Estimates for ideal, clean interfaces

crystal	theory	remark	W_sep [J/m²]
zirconium monosilicide (010)/YIr2(100)	ML-predicted r2SCAN+rVV10	-	4.27
rhombohedral copper aluminum oxide (01-12)/aluminum phosphide (110)	ML-predicted r2SCAN+rVV10	-	0.73
P4/mmm MnAl(001) on Pm-3m TmMg(100)	ML-predicted r2SCAN+rVV10	-	2.8
Fm-3m Rh2P(111) on R-3m KErS2(0001)	ML-predicted r2SCAN+rVV10	this method failed a lab check: work of separation	0.51
nickel(111) in contact with zircon-type yttrium orthovanadate (110)	ML-predicted r2SCAN+rVV10	this method failed a lab check: a work of adhesion's change between two substrates	1.16
Cmcm ZrGe2(010) on P63/mmc PtSn(10-11)	ML-predicted r2SCAN+rVV10	-	2.57
titanium digermanide (111)/MgCu2(100)	ML-predicted r2SCAN+rVV10	-	2.44
Pm-3m HoRh(100) on P4/mmm MnAl(001)	ML-predicted r2SCAN+rVV10	-	4.1
Pm-3n W(111) on I-42d MgGeAs2(100)	ML-predicted r2SCAN+rVV10	this method failed a lab check: work of separation	3.81
lanthanum oxychloride (001)/Gd3BiO3(100)	ML-predicted r2SCAN+rVV10	-	0.5
gold(100)/aluminum tantalate (010)	ML-predicted r2SCAN+rVV10	this method failed a lab check: work of separation	0.76
LiPd(10-10)/zinc gallate (100)	ML-predicted r2SCAN+rVV10	this method failed a lab check: work of separation	2.33